Rough figures, taken from calculations and perturbed at random.

This section concerns substitutional Zn on the Al or Ga site at the Al₀.₂₅Ga₀.₇₅As/GaAs(001) heterointerface (impurity sheet density 1.56×10¹⁴ cm⁻²), whose energy with respect to the main interfacial site when replacing gallium in the first atomic layer of GaAs in approximate DFT (r2SCAN) is -0.01 eV.
In approximate DFT (r2SCAN), the total energy with the impurity replacing Ge in the interior of Ge minus that with it at the main interface site associated with Bi in place of Ge at the interface of GaAs on Ge(001) (1.55×10¹⁴ per cm²) is about 0.1 eV.
Using approximate DFT (r2SCAN), we find that the energy difference ΔE (Si site in the bulk-like region of Si₀.₇₅Ge₀.₂₅ minus main interfacial site) for Sn_Ge or Sn_Si at the Si₀.₇₅Ge₀.₂₅/Si(110) interface (impurity sheet density 1.19×10¹⁴ cm⁻²) (remark: the alloy is an ordered stand-in) is about 0.01 eV.
For a system consisting of P_Ge or P_Si at the Si₀.₅Ge₀.₅/Si(111) interface (impurity sheet density 1.95×10¹⁴ cm⁻²) (remark: the alloy is an ordered stand-in), the approximate DFT (r2SCAN) total energy with the impurity replacing Si in the interior of Si minus that with it at the main interface site is 0.03 eV.
This section concerns Si in place of Al or Ga at the interface of Al0.25Ga0.75N on GaN(0001) (2.85×10¹⁴ per cm²), whose energy difference ΔE (Al site in the bulk-like region of Al₀.₂₅Ga₀.₇₅N minus main interfacial site) in approximate DFT (r2SCAN) is 0.02 eV.
Based on approximate hybrid DFT (HSE06), the energy for Si-site substitution in the second atomic layer of Si with respect to the main interfacial site for Te_Ge or Te_Si at the Si₀.₇₅Ge₀.₂₅/Si(001) interface (impurity sheet density 1.69×10¹⁴ cm⁻²) (remark: the alloy is an ordered stand-in) is estimated at about 0.06 eV.
The approximate hybrid DFT (HSE06) data give the total energy with the impurity replacing Ge in the interior of Ge minus that with it at the main interface site for tin occupying the germanium site at the interface of GaAs grown on (001)-oriented germanium (impurity sheet density 1.55×10¹⁴ cm⁻²) as about 0.20 eV.
In this work, the energy difference ΔE (Ga site in the bulk-like region of GaAs minus main interfacial site) for substitutional Cd on the Al or Ga site at the AlAs/GaAs(001) heterointerface (impurity sheet density 1.56×10¹⁴ cm⁻²) at the approximate hybrid DFT (HSE06) level is -0.04 eV.
Result for substitutional Al on the Ga or In site at the In₀.₅Ga₀.₅P/GaAs(001) heterointerface (impurity sheet density 1.56×10¹⁴ cm⁻²), approximate hybrid DFT (HSE06) level, energy with respect to the main interfacial site when replacing indium in the first atomic layer of In₀.₅Ga₀.₅P: about 0.0 eV.
Property: relative energy E_rel on a lattice site in the 1st atomic plane of Ge (main interface site taken as zero); system: silicon occupying the germanium site at the interface of GaAs grown on (001)-oriented germanium (impurity sheet density 1.55×10¹⁴ cm⁻²); approximate hybrid DFT (HSE06) value: about -0.05 eV.
In this work, the energy difference ΔE (Al site in the bulk-like region of In₀.₅Al₀.₅As minus main interfacial site) for substitutional B on the Al or In site at the In₀.₅Al₀.₅As/InP(001) heterointerface (impurity sheet density 1.43×10¹⁴ cm⁻²) at the approximate hybrid DFT (HSE06) level is about 0.17 eV.
Checked the approximate DFT (r2SCAN) energy for Al-site substitution in the second AlN atomic layer with respect to the main interfacial site for substitutional B on the Al or Ga site at the AlN/GaN(0001) heterointerface (impurity sheet density 2.85×10¹⁴ cm⁻²) and got 0.1 eV.
The approximate DFT (r2SCAN) value of the substitutional impurity energy on the phosphorus site in the sixth atomic plane of InP, referenced to the principal interface site for substitutional Bi on the As or P site at the In₀.₅Al₀.₅As/InP(001) heterointerface (impurity sheet density 1.43×10¹⁴ cm⁻²) is 0.01 eV.
In approximate DFT (r2SCAN), the total energy with the impurity replacing Si in the interior of Si minus that with it at the main interface site associated with In in place of Ge or Si at the interface of Ge on Si(001) (1.69×10¹⁴ per cm²) is about 0.5 eV.
